LaYAg2 [Amm2, No. 38]
functional: ML-r²SCAN
modulus of rigidity (G): 15.6 GPa

CsRb2CaCl5 [Immm, No. 71]
functional: ML-r²SCAN+rVV10
hole effective mass: 3.8 mₑ